Machine-learning estimates for known or invented materials:

When BaSr2B6O12 (P21/c) is calculated with ML-HSE06 hybrid DFT, the high-frequency dielectric constant is 2.61.
When AgGd2CuS4 (P212121) is calculated with ML-r2SCAN and PBEsol, the high-frequency dielectric constant is 8.9.
We ran ML-HSE06 hybrid DFT on triclinic UYSe4 (P-1, triclinic) and found that its high-frequency dielectric constant is 8.2.
When triclinic Al2Mg2O5 (P-1, triclinic) is calculated with ML-r2SCAN meta-GGA, the r2SCAN-calculated ε_inf is 2.92.